Formula & Symmetry & Functional & C$_{12}$ [GPa] \\
\hline
ZrMoIrC & P63mc & ML-r2SCAN & 171 \\
AgGa$_2$ & C2/m & ML-r2SCAN & 62 \\
SrScB$_3$ & P2/m & ML-r2SCAN & 33 \\
Ca$_2$SrSb$_2$ & P$\bar{3}$m1 & ML-r2SCAN+rVV10 & 26 \\
Pt$_2$AuIr$_4$ & Cmmm & ML-r2SCAN & 209 \\
Sm$_3$Th$_3$Ga$_8$ & P$\bar{6}$2m & ML-r2SCAN & 51 \\
Ba$_2$Si$_7$Ge$_2$Pd$_2$ & Aem2 & ML-r2SCAN & 51 \\
YCo$_2$NiSi$_2$ & Pm & ML-r2SCAN & 96 \\
Cr4CoAg2 & R-3m & ML-r2SCAN & 61 \\
LaNiTiN & P4/nmm & ML-r2SCAN & 99 \\
Hf$_3$ZrBN$_3$ & Pm$\bar{3}$m & ML-r2SCAN & 114 \\
CaNb$_6$Sn$_6$ & P6/mmm & ML-r2SCAN & 70 \\